Machine-learning estimates, not calculations

Task: estimate the estimated r2SCAN+rVV10 result for a Bi₂Te₂S (0001) (R3̄m)/GaS (0001) (P6₃/mmc) junction.
Answer: work of separation per unit area 0.2 J m⁻²

Q: What does estimated r2SCAN+rVV10 give for a Pd₂B (110) (Pnnm)/Fe₃Al (111) (Fm3̄m) junction?
A: The work of separation per unit area is 3.5 J m⁻².

Task: estimate the estimated r2SCAN+rVV10 result for Fd-3m LiGa(110) on Pbcn Rh2O3(010) (remark: this method failed a lab check: work of separation).
Answer: work of separation per unit area 2.7 J m⁻²

Task: estimate the estimated r2SCAN+rVV10 result for Zr (0001)/PdSi (111) (remark: this method has passed no lab check, and failed one on pairs that react).
Answer: interface separation energy 3.9 J m⁻²